# Approximate values from a learned model for real and hypothetical materials (not simulated directly)

KCuO₂ (space group Cmcm, No. 63) by ML-r²SCANh => εs 5.91
In4Sn3O12 (space group P-1), interstitial H by an ML model of the study of a defect (r²SCAN, against HSE06's band edges) (remark: further charges may be stable) => formation energy of the defect with the Fermi level at mid-gap, under growth conditions that favour it -0.87 eV
TiC/α-Ga₂O₃ (112̄0) interface by ML-r²SCAN with HSE06 band edges (remark: this method failed a lab check) => electron barrier height 0.30 eV
Be₄As₂Te (space group I4̄m2, No. 119), neutral Be vacancy (VBe), Be-rich by ML-DFT-r2SCAN => E_f 0.81 eV
SiB2O5 (space group P21/c) by ML-DFT-r2SCAN => ε_inf 2.74
Li₂I₃ (space group C2/m, No. 12), at 300 K by ML-DFT-r2SCAN => kL (no isotope scattering) 0.56 W/m·K
Ti₂HfNb₃ (space group P1̄, No. 2) by ML-DFT-r2SCAN => heat of formation 0.06 eV atom⁻¹
HfZr3S8 (space group P1), Hf and Zr on each other's sites, charge: 0 by ML-DFT-r2SCAN => energy required to interchange two atoms on nearby lattice sites -0.12 eV